compound & symmetry & case & method & remark & result \\
\hline
LaCu3Al2 (0001) & P6_3/mmc, hexagonal & - & ML-r²SCAN & - & surface energy 1.3 J/m² \\
Nd5Er9Pt6 & Cm & (51-2) surface & ML-r²SCAN & - & work function 3.1 eV \\
amorphous Al57Co43 oxide & - & - & ML-r2SCAN+rVV10 & a learned potential made the glass & formation energy -2.6 eV/atom \\
amorphous aluminum titanium lanthanum oxide (Al0.67Ti0.21La0.12O1.605) & - & - & ML-r2SCAN+rVV10 & a learned potential made the glass & formation energy -3.3 eV/atom \\
monolayer SnS on Al(100) & - & - & ML-r2SCAN+rVV10 with HSE06 band edges & this method failed a lab check & electron barrier 0.9 eV \\
Be2GeON2 & P-4m2 & (211) surface, from the bulk band edges & ML-HSE & - & ionization potential 7.2 eV \\
Ag2ZnGeS4 & I-4, tetragonal & - & ML-r2SCAN and r2SCAN+rVV10 & - & electronic permittivity 6.4 \\
CaSc7B21P2O48 & Cm & - & ML-HSE06, on the structure from r2SCAN & - & electronic permittivity 2.9 \\
VBO3 (vanadium borate) & R-3c, rhombohedral & - & ML-r2SCAN+U, with HSE06's ε∞ & - & static dielectric constant 9 \\
GeTcO4 & Cmmm, orthorhombic & Tc–Ge antisite pair, charge: 0 & ML-r²SCAN & - & energy to exchange two nearby atoms 0.1 eV \\
Mn2Al4Sn3Se4S8 & P1 & - & ML-r2SCAN and HSE06 & - & electronic permittivity 6.3 \\
Hf2Te3S & P-3m1 & - & ML-r2SCAN+rVV10 & - & estimated band gap 0.0 eV \\
ordered Ti0.5Hf0.5O2 & I4_1md, tetragonal & neutral Vac_{Ti} defect, Ti-rich chemical potentials & ML-r²SCAN & - & formation energy 14.8 eV \\
Sr6CaZn4Ga2Sb10 & P-1, triclinic & - & ML-HSE & - & estimated band gap 0.4 eV \\
CuGe2 & C2/m, monoclinic & - & ML-r²SCAN & - & bulk modulus 85 GPa \\
TbTm2Al3Au6 & P4/n, tetragonal & - & ML-r²SCAN & 4f levels left out & estimated band gap 0.0 eV \\
ZnxMg1−xSe (x = 0.75)/Si1−xGex (x = 0.96875) heterojunction on a (001) AlP substrate & - & - & ML-HSE06 with spin–orbit coupling & this method failed a lab check & electron barrier from the first layer into the second -0.1 eV \\
SrGeSe2 & Pmc2_1, orthorhombic & - & ML-r2SCAN+rVV10 & - & formation energy -1.3 eV per atom \\
Th3Se2S & Immm, orthorhombic & - & ML-r²SCAN & - & shear modulus 33 GPa \\
GaN covered by a-Ta0.8Ti0.2O2.4 & - & - & ML-r2SCAN with hybrid band edges & a learned potential made the glass; this method failed a lab check & electron barrier 1.1 eV \\
film of MoSi3 on a-ZrO2, with 2 interfacial O atoms per nm² & - & - & ML-r²SCAN & a learned potential made the glass; this method failed a lab check & effective work function 4.0 eV \\
In0.0625Ga0.9375As0.125P0.875/AlxGa1−xAs (x = 0.5) heterojunction on a (001) GaAs substrate & - & - & ML-HSE06 with spin–orbit coupling & this method failed a lab check & electron barrier from the first layer into the second 0.2 eV \\
Sm2AlCrO6 & P2_1/c, monoclinic & - & ML-HSE06, on the structure from r2SCAN+U & - & electronic permittivity 4.3 \\
In0.5625Al0.4375As0.8125P0.1875/InxGa1−xAs (x = 0.125) heterojunction on a (001) GaAs substrate & - & - & ML-HSE06 with spin–orbit coupling & this method failed a lab check & electron barrier from the first layer into the second -0.3 eV \\
Sr8In3Cu4Ni4Pd6Au2 (1 1 0) & P-4m2, tetragonal & - & ML-r²SCAN & - & surface energy 0.9 J/m² \\
HgBeSe2 & I-42d, tetragonal & - & ML-r²SCAN & - & hole mass 0.7 m_e \\
Y2Pd3AgGe4 & P-4m2 & (100) surface & ML-r²SCAN & - & work function 4.3 eV \\
amorphous Te-As (31 at.% As, balance Te) & - & - & ML-r2SCAN+D3 & a learned potential made the glass & formation energy 0.1 eV/atom \\
NiWO4 & P21/c & - & ML-r²SCAN & - & mean electron effective mass 1.2 electron masses \\
Mg3PN & Cmcm & - & ML-r²SCAN & - & bulk modulus 90 GPa \\
Nb4Fe9 (01-15) & R-3m, rhombohedral & - & ML-r²SCAN & - & surface energy 2.7 J/m² \\
ordered Rb2Si1.5Ge3.5F22 & Pc, monoclinic & - & ML-r²SCAN & - & formation energy -3.0 eV per atom \\